Properties predicted by machine learning for materials that may not exist (not calculations).

Calculations on Pb2Bi2S5 (P-3m1) with ML-r²SCAN+rVV10 yield a formation energy of -0.54 eV atom⁻¹.
With ML-r²SCAN+rVV10, we obtain for AlGaN2(100) [wurtzite (11-20)] covered by RbTmS2(10-14) (remark: this method failed a lab check) an interfacial work of separation of 1.06 J m⁻².
With ML-HSE06 hybrid DFT, we obtain for Ca3La8Y9Sn12 (C2) an estimated band gap of 0.00 eV.
Calculations on melt-quenched amorphous ScHfON (21.9 at.% Sc, 18 at.% Hf, 42.7 at.% O and 17.4 at.% N) with ML-r²SCAN+rVV10 (remark: a learned potential made the glass) yield a ρ of 6.81 g/cm³.